Machine-learning estimates, not calculations

V₃Ge(110) [Pm3̄n]/SnO₂(100) [P4₂/mnm] stack by surrogate r2SCAN+rVV10 (remark: this method failed a lab check: work of separation) -> work of separation 4.7 J/m²
Y₂S₃(101̄) [P2₁/m]/CaCl₂(100) [Pnnm] stack by surrogate r2SCAN+rVV10 -> work of separation 0.7 J/m²